crystal, symmetry, system, method, remark, result
Hf2Ga on AlGaAs2(001), -, -, ML-r2SCAN with HSE06 band edges, this method failed a lab check, electron injection barrier 0.81 eV
InFeO₃, P2₁/m, -, ML-DFT-r2SCAN, -, ion-clamped dielectric constant (r²SCAN) 4.96
film of Ni₃N (0001) (P6₃22) on CaBr₂ (100) (Pnnm), -, -, ML-r2SCAN+rVV10 with HSE06 band edges, this method failed a lab check, electron injection barrier 2.80 eV
Na₂NiCoF₇, Imma, -, ML-r2SCAN+U, without LO-TO splitting, highest optical phonon frequency at Γ 593 cm^-1
Pb (111) bonded to Zr-terminated SrZrO₃ (101), -, -, ML-r2SCAN+rVV10, this method failed a lab check, work of separation 0.58 J/m^2
Sc₉Cr₇Sn₃C₆, Pm3̄m, -, ML-DFT-r2SCAN, -, resistivity ρ at 300 K 97 uOhm cm
Gd₃Ni₂B₂N₃, I4/mmm, "neutral N vacancy, under nitrogen-rich conditions", ML-DFT-r2SCAN, -, formation energy E_f 3.24 eV
Ca (001) bonded to KCl (001), -, -, ML-r2SCAN+rVV10, this method failed a lab check, work of separation 0.20 J/m^2
AgGdO2, R-3m, -, ML-DFT-r2SCAN, -, estimated electronic band gap 2.85 eV
"Ba₀.₅Pb₀.₅HfO₃/KTaO₃ interface, strained to PbSnO₃ (001)", -, -, an ML model of a dielectric-dependent hybrid+SOC, this method failed a lab check, electron barrier from Ba₀.₅Pb₀.₅HfO₃ into KTaO₃ -1.08 eV
Ca8Cr2Cu2Ir3Pd2, P4/nmm, (001) surface, ML-DFT-r2SCAN, -, meta-GGA (r2SCAN) adsorption energy for *C 2.78 eV
(0 1 0) ZnIn₂SnN₄ surface, Pmn2₁, -, ML-DFT-r2SCAN, -, VBM depth below vacuum 5.36 eV
MgBRhO₄, Imma, -, ML-DFT-r2SCAN, -, bulk modulus B_0 208 GPa
BP (110) (F4̄3m)/Ca₂Nb₂O₇ (110) (Fd3̄m) heterostructure, -, -, ML-r2SCAN+rVV10 with HSE06 band edges, -, hole barrier from BP into Ca₂Nb₂O₇ 1.33 eV
BaCaHf₈O₁₈, P2/c, at 300 kelvin, ML-DFT-r2SCAN, -, monoisotopic lattice thermal conductivity 3.6 W m-1 K-1
K₄Sn₃Se₈, C2/m, -, ML-DFT-r2SCAN, -, bulk modulus B_0 16.6 GPa
(3 3 1) RaGeF₆ surface, F4̄3m, -, ML-DFT-r2SCAN, -, surface energy per unit area 0.29 J/m^2
P, P-1, Si on P's site, ML-DFT-HSE06, further charges may be stable, E(0/+) - E_VBM 0.82 eV
a-Ga₁₉Ge₃Te₅₁Se₂₇ (at.%), -, -, ML-r2SCAN+D3, a learned potential made the glass, estimated bandgap energy with band tails omitted 1.05 eV
Rb2(N2H6)F8·2H2O, P-1, -, ML-r2SCAN+rVV10, without LO-TO splitting, highest optical phonon frequency at Γ 3775 cm^-1
ScSP, Cmcm, (110) surface, ML-r2SCAN+rVV10, -, surface energy per unit area 0.69 J/m^2
Li₅V₁₂O₃₀, P2/m, -, ML-DFT-r2SCAN, -, bulk modulus B_0 80 GPa
Rh (110)–1L-GaSe interface, -, -, ML-r2SCAN+rVV10 with HSE06 band edges, this method failed a lab check, electron injection barrier 1.02 eV
(1 0 0) TcFe₂Ni surface, Cmcm, -, ML-DFT-r2SCAN, -, surface energy per unit area 2.57 J/m^2
ScAlHf₂N₂, R3m, -, ML-DFT-r2SCAN, -, ħω_p 3.90 eV
Sr3ZnSe3S, R3m, "Zn on Se's site, in the growth that favours it most", ML-r2SCAN+rVV10 with HSE06 band edges, further charges may be stable, midgap formation energy 2.13 eV
ThCu₂Al₃, P6/mmm, -, ML-DFT-r2SCAN, -, resistivity ρ at 300 K 17.8 uOhm cm
(1 1 2) CaPdZn surface, Pnma, -, ML-DFT-r2SCAN, -, workfunction 3.35 eV
TlCuUS₃, Cmcm, native S interstitial, ML-DFT-HSE06, further charges may be stable, E(0/+) - E_VBM 0.29 eV
Fd-3m La2Sn2O7(100) on I4/mmm La2O2Te(103), -, -, ML-r2SCAN+rVV10 with HSE06 band edges, -, hole barrier from La₂Sn₂O₇ into La₂O₂Te -2.63 eV
C₉H₇AgN₂, P2₁, S-on-N substitution, ML-r2SCAN+rVV10 with HSE06 band edges, further charges may be stable, E(−/0) - E_VBM 3.58 eV
Sn₃(PO₄)I₃, R3, "iodine–oxygen anti-site defect pair, charge: 0", ML-DFT-r2SCAN, -, site-exchange energy for two neighboring atoms 3.24 eV